Estimates for ideal, clean interfaces

{"formula": "tantalum nitride (10-11) [P-6m2]/magnesium scandium sulfide (110) interface", "xc": "estimated r²SCAN+rVV10", "remark": "this method failed a lab check: work of separation", "work of separation [J/m²]": 1.9}
{"formula": "nickel(001)/iridium monosilicide (011) interface", "xc": "estimated r²SCAN+rVV10", "remark": "this method has passed no lab check, and failed one on pairs that react", "work of separation [J/m²]": 3.8}
{"formula": "mercury polonide (110)/BaAg2(011) interface", "xc": "estimated r²SCAN+rVV10", "work of separation [J/m²]": 1.6}
{"formula": "I4/mcm Ir3Si(110) on P63/mmc Os(0001)", "xc": "estimated r²SCAN+rVV10", "work of separation [J/m²]": 5.7}
{"formula": "YAg(111)/MgPd(111) interface", "xc": "estimated r²SCAN+rVV10", "work of separation [J/m²]": 2.9}
{"formula": "zinc gallium selenide (100)/AlInP2(001) [zincblende (100)] interface", "xc": "estimated r²SCAN+rVV10", "work of separation [J/m²]": 0.4}
{"formula": "Ru7B3(10-10)/Ir2Si(001) interface", "xc": "estimated r²SCAN+rVV10", "work of separation [J/m²]": 4.4}
{"formula": "P-6m2 MoP(10-11) on P63mc KSnAs(10-10)", "xc": "estimated r²SCAN+rVV10", "remark": "this method failed a lab check: work of separation", "work of separation [J/m²]": 1.3}
{"formula": "zirconium silicon sulfide (001)/beryllium(10-10) interface", "xc": "estimated r²SCAN+rVV10", "work of separation [J/m²]": 1.1}
{"formula": "CuPd(110)/strontium oxide (110) interface", "xc": "estimated r²SCAN+rVV10", "remark": "this method failed a lab check: a work of adhesion's change between two substrates", "work of separation [J/m²]": 1.5}
{"formula": "hafnium(0001)/NbGa3(101) interface", "xc": "estimated r²SCAN+rVV10", "work of separation [J/m²]": 3.6}
{"formula": "pentamolybdenum trisilicide (110)/HgCdO2(11-1) interface", "xc": "estimated r²SCAN+rVV10", "remark": "this method failed a lab check: work of separation", "work of separation [J/m²]": 2.8}